{"compound": "AgFeH3", "space_group": "No. 2", "method": "ML-r2SCAN+U", "hole mass [m_e]": 2.97}